Machine-learning estimates for possibly hypothetical materials (not simulated directly):

We ran ML-r2SCAN meta-GGA on AgYS2 (space group P-42_1m) and found that its average LTC at 300 K excluding isotope scattering, from r2SCAN Boltzmann transport calculations is 1.7 W m-1 K-1.

We ran ML-r2SCAN meta-GGA on La2Ho (space group I4/mmm) and found that its electron-phonon resistivity at 300 K is 64 uOhm cm.